Estimates for ideal, clean interfaces

Crystal; Method; Remark; Work of separation [J/m²]
Tm(0001)/Co₂Al₉(011) junction; ML-estimated r2SCAN+rVV10; -; 3.2
P63/mmc MoTe2(0001) on Immm K2PtS2(011); ML-estimated r2SCAN+rVV10; -; 0.3
Fm-3m TaN(100) on Fm-3m LiH(100); ML-estimated r2SCAN+rVV10; this method failed a lab check: work of separation; 1.27
Dy(101̄0)/hexagonal YSi₂(101̄0) junction; ML-estimated r2SCAN+rVV10; -; 2.59